Surrogate-model predictions for materials that may not exist (not first-principles results)

At the ML-r2SCAN+rVV10 with HSE06 band edges level, rhombohedral NaLuS2 (0001)/half-Heusler DyNiSb (100) (remark: 4f levels left out) shows a ΔE_v (film relative to the substrate) of -2.46 eV.
According to ML-r2SCAN+rVV10, the CsScSeS(10-11) surface (R3m, No. 160) has a surface energy σ of 0.49 J/m^2.
According to ML-r2SCAN with HSE06 band edges, TiRh3 on AlAs(001) (remark: this method failed a lab check) has a φ_Bn of 0.88 eV.
According to ML-r2SCAN+rVV10, ordered Mg0.5Hg0.5S (Pmn21, No. 31) (T = 300 K) has an isotopically pure lattice thermal conductivity of 1.43 W/m-K.
At the ML-DFT-PBEsol level, Y6O5 (C2/m, No. 12) shows a shear modulus G of 71 GPa.
At the ML model of a dielectric-dependent hybrid + SOC level, β-Ga2O3/β-Al0.75In0.5Ga0.75O3 on β-Al0.5Ga1.5O3(−201) (remark: this method failed a lab check) shows a ΔE_c (second layer relative to the first layer) of 0.15 eV.
According to ML-DFT-r2SCAN, Hg2PdNi (P4mm, No. 99) has a plasma frequency of 5.78 eV.
According to ML-r2SCAN+rVV10, amorphous silicon-antimony (71 at.% Si and 29 at.% Sb) (remark: a learned potential made the glass) has a ΔE_f of 0.23 eV atom⁻¹.